Estimated by a model fitted to DFT

When pentamolybdenum trisilicide (100) [I4/mcm] grown on hafnium oxide (100) [Pca2$_{1}$] is calculated with ML-predicted r2SCAN+rVV10 (remark: this method failed a lab check: work of separation), the work of separation is 1.9 J m⁻². We ran ML-predicted r2SCAN+rVV10 on the interface between rhodium (111) and lithium niobate-structured lithium tantalate (11$\bar{2}$0) (remark: this method failed a lab check: a work of adhesion's change between two substrates) and found that its work of separation is 1.3 J m⁻². When the interface between lanthanum (111) and β-YF3-structured yttrium fluoride (111) is calculated with ML-predicted r2SCAN+rVV10 (remark: this method failed a lab check: a work of adhesion's change between two substrates), the work of separation is 1 J m⁻². When lanthanum monoselenide (100) [Fm$\bar{3}$m] grown on palladium monogermanide (101) [Pnma] is calculated with ML-predicted r2SCAN+rVV10, the work of separation is 1.8 J m⁻². When P63/mmc Ti2GaC(0001) on I4/m Ti5Se4(110) is calculated with ML-predicted r2SCAN+rVV10, the work of separation is 2.6 J m⁻². When P63mc CdSe(11-20) on Pnma MoO3(100) is calculated with ML-predicted r2SCAN+rVV10, the work of separation is 0.2 J m⁻². We ran ML-predicted r2SCAN+rVV10 on the interface between thallium (0001) and rock salt-structured magnesium oxide (001) (remark: this method failed a lab check: a work of adhesion's change between two substrates) and found that its work of separation is 0.4 J m⁻². We ran ML-predicted r2SCAN+rVV10 on Fm-3m ZrB12(110) on P63/mmc Hf(10-10) and found that its work of separation is 5.1 J m⁻². We ran ML-predicted r2SCAN+rVV10 on Zr$_{2}$InN (0001) [P6$_{3}$/mmc] grown on Mg$_{4}$Nb$_{2}$O$_{9}$ (0001) [P$\bar{3}$c1] (remark: this method failed a lab check: work of separation) and found that its work of separation is 0.8 J m⁻². We ran ML-predicted r2SCAN+rVV10 on Fm-3m Na2O(110) on Cmc21 Ca3Ti2O7(100) and found that its work of separation is 0.8 J m⁻². When Ti$_{2}$InN (10$\bar{1}$0) [P6$_{3}$/mmc] grown on tantalum nitride (10$\bar{1}$0) [P$\bar{6}$m2] is calculated with ML-predicted r2SCAN+rVV10, the work of separation is 2.1 J m⁻². When niobium iron antimonide (110) [F$\bar{4}$3m] grown on lead titanate (100) [P4mm] is calculated with ML-predicted r2SCAN+rVV10, the work of separation is 1.7 J m⁻². When Ta$_{3}$B$_{2}$ (110) [P4/mbm] grown on yttrium orthosilicate (20$\bar{1}$) [C2/c] is calculated with ML-predicted r2SCAN+rVV10 (remark: this method failed a lab check: work of separation), the work of separation is 1.8 J m⁻². When P6/mmm FeSn(20-21) on P63/mcm Nb5N6(10-10) is calculated with ML-predicted r2SCAN+rVV10, the work of separation is 2.5 J m⁻². When copper(I) iodide (110) [F$\bar{4}$3m] grown on Ba$_{4}$Ta$_{2}$O$_{9}$ (10$\bar{1}$0) [P6$_{3}$/m] is calculated with ML-predicted r2SCAN+rVV10, the work of separation is 0.3 J m⁻². We ran ML-predicted r2SCAN+rVV10 on Pm-3m LaPb3(111) on P63/mmc Ti(0001) and found that its work of separation is 2.6 J m⁻². When tantalum(V) nitride (001) [Cmcm] grown on thulium oxysulfide (01$\bar{1}$1) [P$\bar{3}$m1] is calculated with ML-predicted r2SCAN+rVV10, the work of separation is 1.4 J m⁻². We ran ML-predicted r2SCAN+rVV10 on molybdenum dioxide (101) [P4$_{2}$/mnm] grown on manganese(II) fluoride (101) [P4$_{2}$/mnm] (remark: this method failed a lab check: work of separation) and found that its work of separation is 2.3 J m⁻². We ran ML-predicted r2SCAN+rVV10 on Cu$_{2}$HgSiTe$_{4}$ (110) [I$\bar{4}$2m] grown on beryllium sulfide (110) [F$\bar{4}$3m] and found that its work of separation is 0.4 J m⁻². When R-3m PtTe(0001) on Pm-3m AuZn(100) is calculated with ML-predicted r2SCAN+rVV10, the work of separation is 1.2 J m⁻². When tin dioxide (101) [P4$_{2}$/mnm] grown on Sr$_{3}$P$_{4}$ (010) [Fdd2] is calculated with ML-predicted r2SCAN+rVV10, the work of separation is 1.5 J m⁻². We ran ML-predicted r2SCAN+rVV10 on the interface between barium (110) and C49-structured hafnium disilicide (111) (remark: this method has passed no lab check, and failed one on pairs that react) and found that its work of separation is 1.9 J m⁻². When hafnium monosilicide (210) [Pnma] grown on lanthanum tristannide (110) [Pm$\bar{3}$m] is calculated with ML-predicted r2SCAN+rVV10, the work of separation is 1.6 J m⁻². We ran ML-predicted r2SCAN+rVV10 on MgPd (111) [Pm$\bar{3}$m] grown on magnesium diboride (10$\bar{1}$1) [P6/mmm] and found that its work of separation is 2.5 J m⁻². We ran ML-predicted r2SCAN+rVV10 on dysprosium (10$\bar{1}$0) [P6$_{3}$/mmc] grown on nickel monoboride (010) [Cmcm] and found that its work of separation is 3.3 J m⁻². When iridium monosilicide (101) [Pnma] grown on chromium disilicide (10$\bar{1}$0) [P6$_{2}$22] is calculated with ML-predicted r2SCAN+rVV10 (remark: this method failed a lab check: work of separation), the work of separation is 3.4 J m⁻². When ScRh$_{3}$ (100) [Pm$\bar{3}$m] grown on Ni$_{2}$In$_{3}$ (10$\bar{1}$0) [P$\bar{3}$m1] is calculated with ML-predicted r2SCAN+rVV10, the work of separation is 3.6 J m⁻². When P63/mmc Ti3AlC2(0001) on R-3m B6P(0001) is calculated with ML-predicted r2SCAN+rVV10 (remark: this method failed a lab check: work of separation), the work of separation is 5.8 J m⁻². We ran ML-predicted r2SCAN+rVV10 on Pnma ZrPtGe(100) on R-3m Ti8C5(01-12) and found that its work of separation is 3 J m⁻². When Fd-3m ScNi2(111) on P-3m1 BaMg2Sb2(0001) is calculated with ML-predicted r2SCAN+rVV10 (remark: this method failed a lab check: work of separation), the work of separation is 2.3 J m⁻². When tungsten monoboride (001) [I4$_{1}$/amd] grown on lanthanum nitride (100) [Fm$\bar{3}$m] is calculated with ML-predicted r2SCAN+rVV10 (remark: this method failed a lab check: work of separation), the work of separation is 1.6 J m⁻². When hafnium (0001) [P6$_{3}$/mmc] grown on Gd$_{3}$GaO$_{6}$ (110) [Cmc2$_{1}$] is calculated with ML-predicted r2SCAN+rVV10 (remark: this method failed a lab check: work of separation), the work of separation is 2.3 J m⁻².